LaGaTe3 (space group Pmn21)
functional: ML-r2SCAN+rVV10
formation energy from the elements: -1.10 eV/atom

C13H9FO3 (space group P-1, #2)
functional: ML-r2SCAN+rVV10
compression modulus: 13.7 GPa

amorphous La93Zr7 oxide
functional: ML-r2SCAN with HSE06's shift
remark: a learned potential made the glass; this method failed a lab check
estimated Tauc optical gap: 4.91 eV

AlAs0.25P0.75/MgS on Si0.25Ge0.75(110)
functional: ML-HSE06+SOC
remark: this method failed a lab check
conduction band discontinuity ΔE_c (positive if higher in MgS): 0.46 eV

In0.6875Ga0.3125As/AlAs0.125Sb0.875 on InP(001)
functional: ML-HSE06+SOC
remark: this method failed a lab check
valence band discontinuity ΔE_v (positive if higher in In0.6875Ga0.3125As): -0.31 eV

Zr3Co2Sn3 (space group Cmcm)
functional: ML-DFT (r2SCAN)
plasma frequency: 2.01 eV

CdZnSe2 (space group I-42d), Se vacancy, in the growth that favours it most
functional: ML-r2SCAN+rVV10 with HSE06 band edges
remark: further charges may be stable
formation energy with the Fermi level at midgap: 1.54 eV

Rb3EuTa7ClO20 (space group Pnma, #62)
functional: ML-hybrid DFT (HSE06)
high-frequency relative permittivity: 3.99